The numbers that follow are not calculations or measurements: all are machine-learned estimates of what the specified method would give. Some random noise has been added.

The entry for Sn at the Ge position next to interstitial Ru in zinc-blende Si₀.₅Ge₀.₅ (long-range-ordered alloy) records the ML-HSE06 hybrid DFT pair binding energy (neutral defects, energy cost of separating the pair) as 0.6 eV.
ML-HSE06 hybrid DFT pair binding energy (neutral defects, isolated defects minus complex) for Ti on In's site next to interstitial Ni in bixbyite In2O3 (Ia-3): 0.5 eV.
ML-HSE06 hybrid DFT predicts the pair binding energy (> 0 is attractive) for neutral pair from neutral constituents for a tungsten–platinum defect pair (W$_\text{Si}$–Pt$_\text{Ge}$) in zinc-blende Si$_{0.5}$Ge$_{0.5}$ (chemically ordered alloy) to be about 0.7 eV.
In ML-HSE06 hybrid DFT, the binding energy (positive means attraction) for neutral pair from neutral constituents associated with Hf on Ti's site next to interstitial Ag in rutile TiO2 (P42/mnm) is 0.27 eV.
